At the ML-r2SCAN+U and HSE06 level, triclinic Ni2GaNbO6 (space group P-1) shows a total infrared intensity of 9492 km/mol.
At the ML-r2SCAN+rVV10 and r2SCAN level, orthorhombic SrScAgTe2Po (space group Cmcm) shows a total infrared intensity of 1659 km/mol.
At the ML-r2SCAN and HSE06 level, monoclinic LiNd2TcO6 (space group P21/c) shows a total infrared intensity of 9580 km/mol.
According to ML-r²SCAN, monoclinic Te(HSeO4)2 (space group P21/c) has a total infrared intensity of 12086 km/mol.
According to ML-r²SCAN, triclinic MgBeGe5N8 (space group P-1) has a total infrared intensity of 15095 km/mol.
At the ML-r²SCAN level, hexagonal Nd9U3Al14O38F9 (space group P63/m) shows a total infrared intensity of 37483 km/mol.
According to ML-r2SCAN+U and HSE06, KLi6UO6 (space group R-3m) has a total infrared intensity of 8133 km/mol.
At the ML-r2SCAN+rVV10 and HSE06 level, cubic RbEuCl3 (space group Pm-3m) shows a total infrared intensity of 670 km/mol.
According to ML-r2SCAN+U and HSE06, Ba3Co2RuI9 (space group Cm) has a total infrared intensity of 1251 km/mol.
At the ML-r²SCAN level, La2ZnZrO6 (space group P21/c) shows a total infrared intensity of 10282 km/mol.
At the ML-r²SCAN level, orthorhombic CsIrF4 (space group Immm) shows a total infrared intensity of 1217 km/mol.
At the ML-r²SCAN level, Sr2NbO3N (space group Cmc21) shows a total infrared intensity of 9514 km/mol.
At the ML-r²SCAN level, trigonal SrZrTeO6 (space group P312) shows a total infrared intensity of 6662 km/mol.
According to ML-r2SCAN+rVV10 and r2SCAN, FrSnWSe5S (space group P-1) has a total infrared intensity of 942 km/mol.
According to ML-r²SCAN, tetragonal La2W3O12 (space group P-421m) has a total infrared intensity of 14131 km/mol.
According to ML-r²SCAN, rhombohedral MgPdF6 (space group R-3) has a total infrared intensity of 2155 km/mol.
According to ML-r2SCAN and HSE06, tetragonal GdTeF (space group P4/nmm) has a total infrared intensity of 1039 km/mol.
According to ML-r²SCAN, cubic Zn2Ta2O7 (space group Fd-3m) has a total infrared intensity of 16228 km/mol.
According to ML-r2SCAN and HSE06, BaAg2ZnF8 (space group P-1) has a total infrared intensity of 2598 km/mol.
According to ML-r2SCAN+U and HSE06, tetragonal Na2FeF5 (space group I4/m) has a total infrared intensity of 1822 km/mol.
According to ML-r2SCAN+rVV10 and r2SCAN, hexagonal CaSrAs2 (space group P-62m) has a total infrared intensity of 753 km/mol.
At the ML-r²SCAN level, monoclinic BaTe2O7 (space group P21) shows a total infrared intensity of 6269 km/mol.
According to ML-r2SCAN and PBEsol+U, monoclinic Cs3Sc9Cu8Ag2Se22 (space group C2/c) has a total infrared intensity of 7067 km/mol.
According to ML-r2SCAN+U and HSE06, monoclinic SrMoF6 (space group C2/m) has a total infrared intensity of 2439 km/mol.
At the ML-r2SCAN+U and PBEsol+U level, Ruddlesden-Popper Sr2MnO4 shows a total infrared intensity of 9719 km/mol.
According to ML-r²SCAN, tetragonal CeNBr (space group P4/nmm) has a total infrared intensity of 4547 km/mol.
At the ML-r²SCAN level, trigonal SrAlF5 (space group P3112) shows a total infrared intensity of 2023 km/mol.
At the ML-r2SCAN+rVV10 and r2SCAN level, Ba2Li2BiSbO (space group I4mm) shows a total infrared intensity of 3516 km/mol.
At the ML-r2SCAN+U and HSE06 level, monoclinic Ti3TaO8 (space group C2/m) shows a total infrared intensity of 25247 km/mol.
At the ML-r2SCAN+U and HSE06 level, monoclinic MnB2O4 (space group C2/c) shows a total infrared intensity of 6416 km/mol.
At the ML-r2SCAN+rVV10 and r2SCAN level, CdBiGaTeS3 (space group P1) shows a total infrared intensity of 2407 km/mol.
At the ML-r2SCAN+rVV10 and HSE06 level, orthorhombic Sr5Fe4O11 (space group Pmn21) shows a total infrared intensity of 15300 km/mol.